Machine-learning estimates, not calculations

## cubic Li2AgSb (100) on tetragonal SnO2 (110)
estimated r2SCAN+rVV10 results
work of separation: 1.59 J/m²

## orthorhombic Al4CO4 (110) on antifluorite K2Te (111)
estimated r2SCAN+rVV10 results
work of separation: 0.71 J/m²

## Rh (001) on top of W2C (111)
estimated r2SCAN+rVV10 results
remark: this method has passed no lab check, and failed one on pairs that react
work of separation: 4.93 J/m²

## cubic LaB6 (111) on CaCu5-type ThIr5 (0001)
estimated r2SCAN+rVV10 results
work of separation: 3.71 J/m²

## hexagonal WC (10-10) on cubic NbRuSb (100)
estimated r2SCAN+rVV10 results
remark: this method failed a lab check: work of separation
work of separation: 3.34 J/m²

## P63/mmc PtSb(10-11) on P4/mmm MnPt(110)
estimated r2SCAN+rVV10 results
work of separation: 2.81 J/m²

## rhombohedral Y2C (10-14) on cubic HfB12 (110)
estimated r2SCAN+rVV10 results
work of separation: 3.67 J/m²

## cubic PbTe (100) on chalcopyrite-type CuPN2 (101)
estimated r2SCAN+rVV10 results
work of separation: 1.55 J/m²